monoclinic cobalt hydroxybromide (C2/m, #12) | ML-r²SCAN+U (remark: without LO-TO splitting) | ω_max(Γ) 3775 cm⁻¹
cubic Ti3Pt (Pm-3n, #223) | ML-r²SCAN (remark: without LO-TO splitting) | ω_max(Γ) 319 cm⁻¹
monoclinic PdAsO4 (Cm, #8) | ML-r²SCAN (remark: without LO-TO splitting) | ω_max(Γ) 786 cm⁻¹
monoclinic Mg3Te2S (Cc, #9) | ML-r²SCAN+rVV10 (remark: without LO-TO splitting) | ω_max(Γ) 331 cm⁻¹
orthorhombic CdTl2Te4 (Pca21, #29) | ML-r²SCAN+rVV10 (remark: without LO-TO splitting) | ω_max(Γ) 157 cm⁻¹
trigonal Cu2CaO4 (P3m1, #156) | ML-r²SCAN+U (remark: without LO-TO splitting) | ω_max(Γ) 689 cm⁻¹
K5BrCl4 (R-3m) | ML-r²SCAN+rVV10 (remark: without LO-TO splitting) | ω_max(Γ) 194 cm⁻¹
Cs2MgF6 (Immm) | ML-r²SCAN+U (remark: without LO-TO splitting) | ω_max(Γ) 557 cm⁻¹
monoclinic hafnium pyrovanadate (C2, #5) | ML-r²SCAN0 (remark: without LO-TO splitting) | ω_max(Γ) 1068 cm⁻¹
BaMg3(CO3)4 (R32) | ML-r²SCAN (remark: without LO-TO splitting) | ω_max(Γ) 1524 cm⁻¹
monoclinic AgCuCoF6 (C2/c, #15) | ML-r²SCAN+U (remark: without LO-TO splitting) | ω_max(Γ) 514 cm⁻¹
tetragonal CaMgGe2N4 (I-4, #82) | ML-r²SCAN (remark: without LO-TO splitting) | ω_max(Γ) 763 cm⁻¹
Gd2YO3BrF2 (P-3m1) | ML-r²SCAN (remark: without LO-TO splitting) | ω_max(Γ) 563 cm⁻¹
orthorhombic Na3BeScSi2O8 (P21212, #18) | ML-r²SCAN (remark: without LO-TO splitting) | ω_max(Γ) 1074 cm⁻¹
orthorhombic lithium bismuthate (Pccn, #56) | ML-r²SCANh (remark: without LO-TO splitting) | ω_max(Γ) 672 cm⁻¹
SbSe3 (P21/m) | ML-r²SCAN+rVV10 (remark: without LO-TO splitting) | ω_max(Γ) 268 cm⁻¹
MnCrP2O7 (P21) | ML-r²SCAN+U (remark: without LO-TO splitting) | ω_max(Γ) 1207 cm⁻¹
tetragonal GaTiSbO6 (P-421m, #113) | ML-r²SCAN+U (remark: without LO-TO splitting) | ω_max(Γ) 812 cm⁻¹
cubic ScIrCuSn (F-43m, #216) | ML-r²SCAN (remark: without LO-TO splitting) | ω_max(Γ) 226 cm⁻¹
In2CuO4 (I4cm) | ML-r²SCAN (remark: without LO-TO splitting) | ω_max(Γ) 635 cm⁻¹
ScAu2 (I4/mmm) | ML-r²SCAN (remark: without LO-TO splitting) | ω_max(Γ) 220 cm⁻¹
Cr2PdO5 (Cmcm) | ML-r²SCAN+U (remark: without LO-TO splitting) | ω_max(Γ) 743 cm⁻¹
monoclinic Mg5SnBr12 (C2/m, #12) | ML-r²SCAN+rVV10 (remark: without LO-TO splitting) | ω_max(Γ) 288 cm⁻¹
orthorhombic Zn3CrN3 (Cmcm, #63) | ML-r²SCAN (remark: without LO-TO splitting) | ω_max(Γ) 815 cm⁻¹